Approximate values: calculated results with some random noise added.

Property: metastable (-2/-1) level's depth below the conduction band minimum; system: a defect pair of an Al substitutional on Zr and a C substitutional on O (Al<sub>Zr</sub>–C<sub>O</sub>) in monoclinic ordered Hf<sub>0.5</sub>Zr<sub>0.5</sub>O<sub>2</sub> (Pc, ordered arrangement of the alloy atoms); approximate HSE value: about 1.64 eV.
Within approximate HSE, the metastable (-1/0) level's depth below the conduction band minimum for a defect pair of an Al substitutional on Si and a F interstitial defect (Al<sub>Si</sub>–F<sub>i</sub>) in 4H-SiC comes to about 1.2 eV.
Within the approximate HSE approximation, the metastable (-2/-1) level's depth below the conduction band minimum for a defect pair of a H interstitial defect and a H interstitial defect (H<sub>i</sub>–H<sub>i</sub>) in cubic CaF<sub>2</sub> takes the value 3.2 eV.
The metastable (-4/-3) level's depth below the conduction band minimum that approximate HSE assigns to N on O's site next to Ta on Hf's site in HfZrO4 (Pc, an ordered alloy) (remark: some electrons of N_O–Ta_Hf(-4) may be the host's own) is about 0.0 eV.
What does approximate HSE give for the metastable (-3/-2) level's depth below the conduction band minimum of Sr on Zr's site next to Y on Zr's site in monoclinic ZrO2 (P21/c)? about 4.42 eV.
The approximate HSE data give the metastable (+4/+5) level's depth below the conduction band minimum for Cl on O's site next to Si on Zr's site in monoclinic ZrO2 (P21/c) (remark: Cl_O–Si_Zr(+5) can rearrange into a lower defect; Cl_O–Si_Zr(+5) may not be converged; the host may rearrange around Cl_O–Si_Zr(+5)) as about 4.77 eV.
Method: approximate HSE; property: metastable (-2/-1) level's depth below the conduction band minimum; structure: interstitial O in β-Si3N4 (P63/m) (remark: the host may rearrange around O_i(-2)); value: 3.2 eV.
Within the approximate HSE approximation, the metastable (+1/+2) level's depth below the conduction band minimum for a defect pair of a Te substitutional on Sb and a Sb vacancy defect (Te<sub>Sb</sub>–Vac<sub>Sb</sub>) in zinc-blende GaSb (F-43m) (remark: the host may rearrange around Te_Sb–v_Sb(+2); Te_Sb–v_Sb can rearrange into a lower defect) takes the value 0.82 eV.
Evaluating the metastable (+1/+2) level's depth below the conduction band minimum for a defect pair of a P substitutional on Si and a H interstitial defect (P<sub>Si</sub>–H<sub>i</sub>) in zinc-blende SiC with approximate HSE gives about 0.7 eV.
Approximate HSE puts the metastable (+3/+4) level's depth below the conduction band minimum for a defect pair of a Si substitutional on Zn and a Sn substitutional on Zn (Si<sub>Zn</sub>–Sn<sub>Zn</sub>) in wurtzite ZnO (remark: Si_Zn–Sn_Zn(+4) may not be converged) at 0.70 eV.
This section concerns a defect pair of a C substitutional on O and a Si substitutional on Hf (C<sub>O</sub>–Si<sub>Hf</sub>) in monoclinic HfO<sub>2</sub> (P2<sub>1</sub>/c) (remark: C_O–Si_Hf(+6) has rearranged away from the named sites; C_O–Si_Hf(+6) may not be converged), whose metastable (+5/+6) level's depth below the conduction band minimum in approximate HSE is about 3.2 eV.
Using approximate HSE, we find that the metastable (-2/-1) level's depth below the conduction band minimum for Sr on La's site next to Sr on La's site in hexagonal La2O3 (P-3m1) is 4.66 eV.
Based on approximate HSE, the metastable (-2/-1) level's depth below the conduction band minimum for a defect pair of a Sr substitutional on La and a H interstitial defect (Sr<sub>La</sub>–H<sub>i</sub>) in A-La<sub>2</sub>O<sub>3</sub> is estimated at about 3.58 eV.
The metastable (-1/0) level's depth below the conduction band minimum for Y on Al's site next to interstitial O in alpha-Al2O3 (R-3c), according to approximate HSE, is about 4.00 eV.
